Calculated results with some random noise added

formula & system & theory & remark & ε(+2/0) referenced to the valence band edge [eV] \\
\hline
monoclinic HfO2 & nearest-neighbour configuration of one S atom in place of a host O atom and Sn on the Hf sublattice & approximate HSE06 & a level of S_O–Sn_Hf may be missing & 2.29 \\